Estimated by a model fitted to DFT

Ge in Fd-3m, diffusing P interstitials, q = +1, diamond-cubic by estimated r2SCAN → hopping barrier for long-range diffusion 0.45 eV
Y3Al5O12 in Ia-3d, N_O-V_O pair in charge state +3, garnet by ML-r2SCAN → migration barrier 1.34 eV
YOF in R-3m, Ti_int(+4), rhombohedral by ML-r2SCAN → activation energy for migration 1.99 eV
Al2O3 in R-3c, Si atom at an interstitial site carrying total charge +2, corundum by surrogate r2SCAN → migration energy 2.63 eV
Si2N2O, S in interstitial configuration in the +2 charge state, orthorhombic by ML-predicted HSE06 → migration barrier 0.95 eV
Si3N4 in P63/m, C(i) in the +2 charge state, β-phase by surrogate r2SCAN → migration barrier 1 eV
zinc-blende CdTe, interstitial La atom in the +3 charge state by surrogate r2SCAN → diffusion barrier 1.24 eV
ZrO2 in P21/c, Al on Zr moving with a neighbouring V_Zr in charge state -5, monoclinic by estimated r2SCAN → migration energy 2.09 eV
Sc2O3 in Ia-3, Zr interstitial [+2], bixbyite by ML-predicted HSE06 → migration barrier 2.22 eV
β-Ga2O3, Pd on interstitial sites in charge state 0 by ML-estimated r2SCAN → long-range migration barrier 0.31 eV
TiO2, Y_i^+3, anatase by ML-r2SCAN → migration barrier 1.27 eV
C, Fe interstitial in the +1 charge state, diamond-cubic by ML-predicted r2SCAN → migration barrier 1.14 eV
α-quartz SiO2, Br_i in charge state +1 by surrogate HSE06 → migration energy 0.44 eV
BeO in P63mc, Hf in interstitial configuration, q = +4, wurtzite by ML-predicted r2SCAN → migration barrier 2.8 eV
SnO in P4/nmm, migration of interstitial tantalum, tetragonal, charge +1 by estimated r2SCAN → kinetic barrier to long-range diffusion 1.21 eV
rock-salt MgO, Na_int [+1] by surrogate r2SCAN → migration barrier 1.02 eV